Surrogate-model predictions

compound, space group, case, method, result
bixbyite In2O3, -, copper atom at an interstitial site beside a germanium atom occupying an indium site, ML-estimated HSE06, binding energy when E_F lies at the host's own trapped hole's level -0.55 eV
β-Ga2O3, -, nearest-neighbour configuration of Ti occupying one Ga site and the Cu_i defect, ML-HSE06, fixed-charge binding energy (q = +1) 0.16 eV
HfO2, Pca21, phosphorus on the hafnium site paired with substitutional strontium on the hafnium sublattice, estimated HSE06, binding energy (positive if they attract) (between neutral defects) 4.3 eV
wurtzite GaN, -, hafnium at a gallium site beside arsenic on the nitrogen site, surrogate HSE06, E_B (neutral) -0.17 eV
4H-SiC, -, one N atom in an interstitial position adjacent to the Ga-on-C substitution, estimated HSE06, neutral binding energy 1.21 eV
zinc-blende GaP, -, La on Ga's site next to S on P's site, ML-estimated HSE06, Fermi-level-dependent binding energy at the valence band's top 0.24 eV
theta-Al2O3, -, complex of Be on the Al site and substitutional Na on the Al sublattice, ML-predicted HSE06, fixed-charge binding energy for Be_Al(-1) + Na_Al(0) → Be_Al–Na_Al(-1) 0.91 eV
HfZrO4, Pc, "Fe on the Hf site paired with Y replacing a Zr atom, an ordered alloy", surrogate HSE06, binding energy (positive if they attract) (between neutral defects) 0.57 eV
α-quartz SiO2, -, Al on Si's site next to interstitial H, estimated HSE06, energy gain upon Al_Si(0) + H_i(+1) → Al_Si–H_i(+1) 0.51 eV